Estimated by a model fitted to DFT

{"formula": "orthorhombic Sr₂Si(001) covered by L12 NbIr₃(100)", "xc": "surrogate r²SCAN+rVV10", "remark": "this method failed a lab check: work of separation", "work of interfacial separation [J/m2]": 3.14}
{"formula": "Pt(111) on MoO2(100) (tugarinovite structure)", "xc": "surrogate r²SCAN+rVV10", "remark": "this method has passed no lab check, and failed one on pairs that react", "work of separation (WoS) [J/m2]": 1.63}
{"formula": "cubic TiIr₃(100) covered by cubic Yb(111)", "xc": "surrogate r²SCAN+rVV10", "work of interfacial separation [J/m2]": 3.32}
{"formula": "rhombohedral KDyS₂(0001) covered by hexagonal Ta₂AlC(0001)", "xc": "surrogate r²SCAN+rVV10", "remark": "this method failed a lab check: work of separation", "work of interfacial separation [J/m2]": 0.42}
{"formula": "chalcopyrite AgGaTe₂(110) covered by delafossite PtCoO₂(0001)", "xc": "surrogate r²SCAN+rVV10", "remark": "this method failed a lab check: work of separation", "work of interfacial separation [J/m2]": 3.06}
{"formula": "Fm-3m Co2MnSn(100) on Pm-3m HoTl(100)", "xc": "surrogate r²SCAN+rVV10", "work of interfacial separation [J/m2]": 3.77}
{"formula": "P63/mmc BN(0001) on P-3m1 MgAl2C2(0001)", "xc": "surrogate r²SCAN+rVV10", "work of interfacial separation [J/m2]": 0.32}
{"formula": "SiO₂(001) (I4̄2d) covered by cubic antiperovskite Ca₃PN(100)", "xc": "surrogate r²SCAN+rVV10", "work of interfacial separation [J/m2]": 3.19}
{"formula": "hexagonal InN(0001)A covered by orthorhombic YGe₃(001)", "xc": "surrogate r²SCAN+rVV10", "remark": "this method failed a lab check: work of separation", "work of interfacial separation [J/m2]": 2.22}
{"formula": "hexagonal Hf₅Si₃(0001) covered by cubic Co₂MnSi(111)", "xc": "surrogate r²SCAN+rVV10", "work of interfacial separation [J/m2]": 4.29}
{"formula": "hexagonal PrBr₃(112̄0) covered by tetragonal FePt(101)", "xc": "surrogate r²SCAN+rVV10", "remark": "this method failed a lab check: work of separation", "work of interfacial separation [J/m2]": 0.57}
{"formula": "hexagonal Mn₅Ge₃(101̄0) covered by tetragonal HfSiS(001)", "xc": "surrogate r²SCAN+rVV10", "work of interfacial separation [J/m2]": 0.74}